Predictions of a model fitted to DFT for known or invented materials (not first-principles results):

SrSnO3/LaScO3 on BiSc0.25In0.75O3(001) by an ML model of a dielectric-dependent hybrid + SOC (remark: this method failed a lab check) → barrier height for holes going from SrSnO3 to LaScO3 -0.58 eV
β-Al0.5In0.25Ga1.25O3/β-Al0.75In0.25GaO3 on β-Al1.25Ga0.75O3(001) by an ML model of a dielectric-dependent hybrid + SOC (remark: this method failed a lab check) → barrier height for holes going from β-Al0.5In0.25Ga1.25O3 to β-Al0.75In0.25GaO3 0.10 eV
NaTaO3/CaSnO3 on NaTaO3(001) by an ML model of a dielectric-dependent hybrid + SOC (remark: this method failed a lab check) → barrier height for holes going from NaTaO3 to CaSnO3 0.37 eV
KTaxSb1−xO3 (x = 0.5)/BaSnxTi1−xO3 (x = 0.25) heterostructure on KTaO3(001) by an ML model of a dielectric-dependent hybrid + SOC (remark: this method failed a lab check) → barrier height for holes going from KTa0.5Sb0.5O3 to BaSn0.25Ti0.75O3 -0.45 eV
SrHf0.75Ti0.25O3/Ba0.5Pb0.5ZrO3 on SrHf0.75Ti0.25O3(001) by an ML model of a dielectric-dependent hybrid + SOC (remark: this method failed a lab check) → barrier height for holes going from SrHf0.75Ti0.25O3 to Ba0.5Pb0.5ZrO3 -0.90 eV
KNbxSb1−xO3 (x = 0.5)/YxBi1−xScO3 (x = 0.5) heterostructure on SrHf0.5Ge0.5O3(001) by an ML model of a dielectric-dependent hybrid + SOC (remark: this method failed a lab check) → barrier height for holes going from KNb0.5Sb0.5O3 to Y0.5Bi0.5ScO3 -1.22 eV
SrSnxGe1−xO3 (x = 0.75)/KNbxSb1−xO3 (x = 0.25) heterostructure on PbZr0.75Sn0.25O3(001) by an ML model of a dielectric-dependent hybrid + SOC (remark: this method failed a lab check) → barrier height for holes going from SrSn0.75Ge0.25O3 to KNb0.25Sb0.75O3 -0.08 eV
β-Al0.75In0.5Ga0.75O3/β-In0.5Ga1.5O3 on β-Al0.75Ga1.25O3(−201) by an ML model of a dielectric-dependent hybrid + SOC (remark: this method failed a lab check) → barrier height for holes going from β-Al0.75In0.5Ga0.75O3 to β-In0.5Ga1.5O3 -0.03 eV
LaxBi1−xInO3 (x = 0.5)/Ba0.5Sr0.5Hf0.25Ti0.75O3 heterostructure on K0.5Na0.5NbO3(001) by an ML model of a dielectric-dependent hybrid + SOC (remark: this method failed a lab check) → barrier height for holes going from La0.5Bi0.5InO3 to Ba0.5Sr0.5Hf0.25Ti0.75O3 0.77 eV
β-AlInxGa1−xO3 (x = 0.25)/β-(InxGa1−x)2O3 (x = 0.125) heterostructure on β-Al0.75Ga1.25O3(010) by an ML model of a dielectric-dependent hybrid + SOC (remark: this method failed a lab check) → barrier height for holes going from β-AlIn0.25Ga0.75O3 to β-In0.25Ga1.75O3 -0.05 eV
β-(AlxIn1−x)2O3 (x = 0.75)/β-AlInxGa1−xO3 (x = 0.25) heterostructure on β-Ga2O3(001) by an ML model of a dielectric-dependent hybrid + SOC (remark: this method failed a lab check) → barrier height for holes going from β-Al1.5In0.5O3 to β-AlIn0.25Ga0.75O3 -0.13 eV
SrHfO3/SrHfxTi1−xO3 (x = 0.5) heterostructure on PrScO3(001) by an ML model of a dielectric-dependent hybrid + SOC (remark: this method failed a lab check) → barrier height for holes going from SrHfO3 to SrHf0.5Ti0.5O3 -0.33 eV
β-Al0.25In0.5Ga1.25O3/β-AlInxGa1−xO3 (x = 0.5) heterostructure on β-Ga2O3(010) by an ML model of a dielectric-dependent hybrid + SOC (remark: this method failed a lab check) → barrier height for holes going from β-Al0.25In0.5Ga1.25O3 to β-AlIn0.5Ga0.5O3 0.19 eV
PbTiO3/LaScO3 heterostructure on PbSnO3(001) by an ML model of a dielectric-dependent hybrid + SOC (remark: this method failed a lab check) → barrier height for holes going from PbTiO3 to LaScO3 1.10 eV
KxNa1−xNbO3 (x = 0.5)/YLuO3 heterostructure on LaScO3(001) by an ML model of a dielectric-dependent hybrid + SOC (remark: this method failed a lab check) → barrier height for holes going from K0.5Na0.5NbO3 to YLuO3 -0.12 eV
PbTiO3/LaAlxSc1−xO3 (x = 0.25) heterostructure on KNbO3(001) by an ML model of a dielectric-dependent hybrid + SOC (remark: this method failed a lab check) → barrier height for holes going from PbTiO3 to LaAl0.25Sc0.75O3 1.07 eV
β-Al0.5Ga1.5O3/β-Al1.25Ga0.75O3 on β-AlIn0.5Ga0.5O3(001) by an ML model of a dielectric-dependent hybrid + SOC (remark: this method failed a lab check) → barrier height for holes going from β-Al0.5Ga1.5O3 to β-Al1.25Ga0.75O3 0.23 eV
BaxSr1−xZrO3 (x = 0.5)/KTaO3 heterostructure on Ba0.5Sr0.5ZrO3(001) by an ML model of a dielectric-dependent hybrid + SOC (remark: this method failed a lab check) → barrier height for holes going from Ba0.5Sr0.5ZrO3 to KTaO3 -0.49 eV
β-(AlxIn1−x)2O3 (x = 0.75)/β-(AlxGa1−x)2O3 (x = 0.625) heterostructure on β-Al0.75Ga1.25O3(010) by an ML model of a dielectric-dependent hybrid + SOC (remark: this method failed a lab check) → barrier height for holes going from β-Al1.5In0.5O3 to β-Al1.25Ga0.75O3 -0.15 eV
PbTiO3/Ba0.5Pb0.5Zr0.75Ti0.25O3 heterostructure on PbHfO3(001) by an ML model of a dielectric-dependent hybrid + SOC (remark: this method failed a lab check) → barrier height for holes going from PbTiO3 to Ba0.5Pb0.5Zr0.75Ti0.25O3 0.50 eV
PbTiO3/LaAlO3 heterostructure on NdScO3(001) by an ML model of a dielectric-dependent hybrid + SOC (remark: this method failed a lab check) → barrier height for holes going from PbTiO3 to LaAlO3 1.05 eV
β-Al1.25In0.25Ga0.5O3/β-(AlxGa1−x)2O3 (x = 0.625) heterostructure on β-Ga2O3(−201) by an ML model of a dielectric-dependent hybrid + SOC (remark: this method failed a lab check) → barrier height for holes going from β-Al1.25In0.25Ga0.5O3 to β-Al1.25Ga0.75O3 0.17 eV
La0.5Y0.5Al0.75Sc0.25O3/NaTaO3 on NaTaO3(001) by an ML model of a dielectric-dependent hybrid + SOC (remark: this method failed a lab check) → barrier height for holes going from La0.5Y0.5Al0.75Sc0.25O3 to NaTaO3 0.19 eV
BaxCa1−xTiO3 (x = 0.5)/SrTiO3 heterostructure on YAl0.25Lu0.75O3(001) by an ML model of a dielectric-dependent hybrid + SOC (remark: this method failed a lab check) → barrier height for holes going from Ba0.5Ca0.5TiO3 to SrTiO3 -0.07 eV
β-Al0.75In0.25GaO3/β-Al1.5Ga0.5O3 on β-Al0.75In0.5Ga0.75O3(010) by an ML model of a dielectric-dependent hybrid + SOC (remark: this method failed a lab check) → barrier height for holes going from β-Al0.75In0.25GaO3 to β-Al1.5Ga0.5O3 0.16 eV
KTaxNb1−xO3 (x = 0.25)/NaTaO3 heterostructure on K0.5Na0.5NbO3(001) by an ML model of a dielectric-dependent hybrid + SOC (remark: this method failed a lab check) → barrier height for holes going from KTa0.25Nb0.75O3 to NaTaO3 0.19 eV
AgTaO3/BaSnxGe1−xO3 (x = 0.5) heterostructure on BaZr0.25Ti0.75O3(001) by an ML model of a dielectric-dependent hybrid + SOC (remark: this method failed a lab check) → barrier height for holes going from AgTaO3 to BaSn0.5Ge0.5O3 0.50 eV
Sr0.5Ca0.5ZrO3/SrHf0.75Sn0.25O3 on LaSc0.25In0.75O3(001) by an ML model of a dielectric-dependent hybrid + SOC (remark: this method failed a lab check) → barrier height for holes going from Sr0.5Ca0.5ZrO3 to SrHf0.75Sn0.25O3 0.07 eV
BaxCa1−xZrO3 (x = 0.5)/Ba0.5Sr0.5Zr0.75Sn0.25O3 heterostructure on LaScO3(001) by an ML model of a dielectric-dependent hybrid + SOC (remark: this method failed a lab check) → barrier height for holes going from Ba0.5Ca0.5ZrO3 to Ba0.5Sr0.5Zr0.75Sn0.25O3 0.07 eV
PbTixGe1−xO3 (x = 0.25)/LaAlO3 heterostructure on La0.5Bi0.5AlO3(001) by an ML model of a dielectric-dependent hybrid + SOC (remark: this method failed a lab check) → barrier height for holes going from PbTi0.25Ge0.75O3 to LaAlO3 1.06 eV
β-(AlxGa1−x)2O3 (x = 0.125)/β-Al0.75In0.5Ga0.75O3 heterostructure on β-Al0.25Ga1.75O3(−201) by an ML model of a dielectric-dependent hybrid + SOC (remark: this method failed a lab check) → barrier height for holes going from β-Al0.25Ga1.75O3 to β-Al0.75In0.5Ga0.75O3 -0.34 eV
BaHfxTi1−xO3 (x = 0.25)/LaxBi1−xAlO3 (x = 0.5) heterostructure on LaAlO3(001) by an ML model of a dielectric-dependent hybrid + SOC (remark: this method failed a lab check) → barrier height for holes going from BaHf0.25Ti0.75O3 to La0.5Bi0.5AlO3 -0.31 eV